compound	symmetry	theory	Abbe coefficient
Rb₂TlP₂Cl₉	P321, trigonal	ML-r2SCAN+rVV10 shifted to the HSE06 gap	18.7
Sm(TeO₃)Cl	Pnma, orthorhombic	ML-r2SCAN shifted to the HSE06 gap	33.6
AgBiPdF₆	P4₂nm, tetragonal	ML-r2SCAN shifted to the HSE06 gap	12.0
CsRa₂Ti₂F₁₁	P4₂/mcm, tetragonal	ML-r2SCAN+U shifted to the HSE06 gap	67
Mg2Co2BiMoF16	Pmn21	ML-r2SCAN+U shifted to the HSE06 gap	42.6
C₆H₁₅N₃O₉	P2₁, monoclinic	ML-r2SCAN+rVV10 shifted to the HSE06 gap	50.7
C₆H₁₈Cl₄P₂Si	P2₁/c, monoclinic	ML-r2SCAN+rVV10 shifted to the HSE06 gap	43.6
C₃₆H₃₀Br₂MnO₂Fe₂	P1, triclinic	ML-r2SCAN+rVV10 shifted to the HSE06 gap	30.8
C9H10BrNO5S	P-1	ML-r2SCAN+rVV10 shifted to the HSE06 gap	20.2
RbCu₃S₂	P6₃, hexagonal	ML-r2SCAN+rVV10 shifted to the HSE06 gap	8.3
Cs4OF2	Pbam	ML-r2SCAN shifted to the HSE06 gap	22.1
C₃₄H₄₂Cl₂As₂	P1̄, triclinic	ML-r2SCAN+rVV10 shifted to the HSE06 gap	28.5